Estimates, from a fitted model

For each compound: ML-estimated forbidden gap [eV]; ML-estimated formation enthalpy [eV/at.]; ML-estimated static dielectric constant; ML-estimated modulus of compression [gigapascals]
O8P2Te is 4.42 -1.91 6.8 54
GeIn2Na2O6 is 3.69 -1.95 8.6 80
H3LuO3 is 5.67 -2.07 12.9 76
N2Nd4O3 is 1.85 -2.81 28.0 120
Li3AlAs0.3P1.7 is 2.35 -0.84 12.1 48
Zn2SiO2S2 is 4.39 -1.72 7.4 77
NaLa2NbO6 is 3.98 -3.27 24.3 90
magnesium vanadium cobalt oxide (MgV2Co2O8) is 1.84 -2.21 9.9 110
SrS0.95Se0.05 is 4.19 -2.46 9.5 55
LaBiW2O9 is 3.38 -2.40 26.6 90
NaInS1.51Se0.49 is 2.86 -1.05 14.7 45
titanium cesium tantalum oxide (Ti2CsTaO6) is 1.59 -3.04 22.8 110
silver sodium sulfide (Ag1.08Na0.72S) is 1.74 -0.61 14.3 45
K0.5Na0.5HF2 is 10.11 -2.39 5.2 25
NaH6C4O6Br (P-1) is 4.43 -0.85 4.43 15
Ni3P2S8 is 1.72 -0.42 7.9 28